Estimates, from a fitted model

# ML-estimated average atomic volume [Å³]; ML-estimated bulk modulus [GPa]
Li2ZnPHO5 is 10.4, 57
LiSb₅ is 28, 33.6
C₄H₁₁AgBIN₂ is 11.4, 14.0
C₆O₅I₂N₂ is 16.9, 10.7
Zn₂CrTeO₆ is 11.1, 157
Ba₃Se₂Te is 38, 38.0
Pd3C is 12.7, 177
Ir₀.₁₇₄La₀.₄₀₆Rh₀.₃₆S₂ is 19.7, 87